{"compound": "Nb-Ti-La-O glass (cation ratio Nb:Ti:La = 38:35:27)", "method": "ML-r²SCAN+rVV10", "remark": "a learned potential made the glass", "energy of formation [eV per atom]": -3.3}